Wherever a method is named below, the value is a machine-learned estimate of what it would give, not a calculation or measurement. Some random noise has been added.

For the defect-pair binding energy for the first-neighbour pair formed by Co on the Te sublattice and vanadium at a site normally held by Te in monolayer MoTe2 (remark: all defects neutral), the surrogate HSE06 value is about 0.5 eV.
Surrogate HSE06 predicts the binding energy for the nearest-neighbour pair of Bi substituting for O and a single Ta atom replacing Sc in Sc2O3 (remark: all defects neutral) to be about 2.0 eV.
With exchange and correlation described by surrogate HSE06, the complex binding energy (sum of the two neutral formation energies minus that of the neutral pair) for the nearest-neighbour pair of a single Ni adatom and one Cr atom adsorbed on the sheet in monolayer MoSe2 is about 1.6 eV.
We report the surrogate HSE06 binding energy (cost of moving the two defects far apart, all species neutral) for a single H atom replacing O paired with Bi on the Hf sublattice at nearest-neighbour distance in monoclinic HfO2 as about 3.95 eV.
For a system consisting of a single Mg atom replacing Mo with one Sc atom adsorbed on the sheet as its nearest neighbour in monolayer MoS2, the surrogate HSE06 binding energy (separated minus paired, all defects neutral) is 4.16 eV.
Our surrogate HSE06 estimate of the pair binding energy (neutral charge states, negative if unbound) for the C-on-In substitution in the first coordination shell of a single Te atom replacing As in InGaAs2 is 0.5 eV.
[surrogate HSE06] The association energy (energy released on pairing, with all species neutral) for a complex of the As_N substitutional defect and a vacant Si site at nearest-neighbour separation in Si2N2O is 7.1 eV.
With surrogate HSE06, the binding energy (energy released when two neutral defects form a neutral pair) for a single Bi atom replacing N next to C on the N sublattice in orthorhombic Si2N2O is about 1.85 eV.
The predicted binding energy (neutral pair relative to its separate neutral parts, positive if bound) for the Ag_i defect paired with N at a site normally held by O at nearest-neighbour distance in bixbyite Y2O3, using surrogate HSE06, is 4.4 eV.
Going by surrogate HSE06, the binding energy (neutral pair relative to its separate neutral parts, positive if bound) for Mo at an interstitial site directly beside the Sb_In substitutional defect in zinc-blende InP should be 0.96 eV.
